ML estimates for materials that may not exist (not calculations).

With ML-r2SCAN with HSE06's shift, we obtain for amorphous Hf55Y45 oxynitride with 9% N (remark: a learned potential made the glass; this method failed a lab check) an estimated optical band gap (Tauc) of 4.3 eV.